| Formula | Method | Mass per unit volume [g/cm3] |
|---|---|---|
| amorphous germanium tantalum oxynitride (Ta/(Ge+Ta) = 0.03, N/(N+O) = 0.31) | an ML model of a learned potential | 3.9 |
| amorphous S<sub>0.65</sub>As<sub>0.21</sub>Tb<sub>0.14</sub> | an ML model of a learned potential | 3.4 |
| amorphous Sc55As45 oxide | an ML model of a learned potential | 3.9 |
| amorphous Te<sub>0.63</sub>Pb<sub>0.37</sub> | an ML model of a learned potential | 5.8 |
| amorphous Ge29Si24Te47 | an ML model of a learned potential | 4.7 |
| amorphous Si83Mg11Y6 oxide | an ML model of a learned potential | 2.4 |
| amorphous Al<sub>0.61</sub>Si<sub>0.29</sub>La<sub>0.1</sub>O<sub>1.65</sub> | an ML model of a learned potential | 3.1 |
| amorphous Ge<sub>0.5</sub>Se<sub>0.37</sub>Si<sub>0.13</sub> | an ML model of a learned potential | 4.4 |
| amorphous Al<sub>0.51</sub>Ge<sub>0.3</sub>La<sub>0.19</sub>O<sub>1.65</sub> | an ML model of a learned potential | 4.0 |
| amorphous S<sub>0.46</sub>Te<sub>0.28</sub>Ge<sub>0.18</sub>Si<sub>0.08</sub> | an ML model of a learned potential | 3.4 |
| amorphous As57Y31Sr12 oxide | an ML model of a learned potential | 4.3 |
| amorphous Sr<sub>0.77</sub>Si<sub>0.13</sub>La<sub>0.1</sub>O<sub>1.18</sub> | an ML model of a learned potential | 4.4 |
| amorphous S<sub>0.69</sub>Ge<sub>0.31</sub> | an ML model of a learned potential | 2.3 |
| amorphous lanthanum silicon oxynitride (Si/(La+Si) = 0.27, N/(N+O) = 0.09) | an ML model of a learned potential | 5.5 |
| amorphous S<sub>0.56</sub>Ge<sub>0.35</sub>Si<sub>0.09</sub> | an ML model of a learned potential | 3.0 |
| amorphous Al44As38Ta18 oxynitride with 7% N | an ML model of a learned potential | 4.2 |
| amorphous silicon yttrium oxynitride (Y/(Si+Y) = 0.3, N/(N+O) = 0.33) | an ML model of a learned potential | 3.5 |
| amorphous Si<sub>0.51</sub>Ta<sub>0.49</sub>O<sub>2.24</sub> | an ML model of a learned potential | 4.5 |
| amorphous silicon aluminum yttrium oxynitride (Al/(Si+Al+Y) = 0.22, Y/(Si+Al+Y) = 0.1, N/(N+O) = 0.2) | an ML model of a learned potential | 2.8 |
| amorphous Te<sub>0.86</sub>Ga<sub>0.07</sub>Si<sub>0.07</sub> | an ML model of a learned potential | 5.4 |
| amorphous Se<sub>0.44</sub>Te<sub>0.38</sub>As<sub>0.18</sub> | an ML model of a learned potential | 4.9 |
| amorphous Si<sub>0.42</sub>Se<sub>0.29</sub>Te<sub>0.15</sub>Cu<sub>0.14</sub> | an ML model of a learned potential | 3.8 |
| amorphous Se11As75Te14 | an ML model of a learned potential | 4.8 |
| amorphous Se<sub>0.8</sub>Si<sub>0.14</sub>Sb<sub>0.06</sub> | an ML model of a learned potential | 3.9 |
| amorphous Si<sub>0.92</sub>Ti<sub>0.08</sub>O<sub>x</sub> | an ML model of a learned potential | 2.2 |
| amorphous silicon strontium tantalum titanium oxynitride (Sr/(Si+Sr+Ta+Ti) = 0.16, Ta/(Si+Sr+Ta+Ti) = 0.1, Ti/(Si+Sr+Ta+Ti) = 0.07, N/(N+O) = 0.34) | an ML model of a learned potential | 3.6 |
| amorphous Si46La30Al24 oxide | an ML model of a learned potential | 3.8 |
| amorphous Te<sub>0.44</sub>Ge<sub>0.36</sub>As<sub>0.15</sub>Si<sub>0.05</sub> | an ML model of a learned potential | 5.1 |
| amorphous gallium aluminum oxynitride (Al/(Ga+Al) = 0.16, N/(N+O) = 0.22) | an ML model of a learned potential | 4.2 |
| amorphous Al<sub>0.47</sub>Si<sub>0.47</sub>Ta<sub>0.06</sub>O<sub>1.8</sub> | an ML model of a learned potential | 2.8 |
| amorphous S13Si12Ga8Se67 | an ML model of a learned potential | 3.6 |
| amorphous Sn31Sb15O54 | an ML model of a learned potential | 5.1 |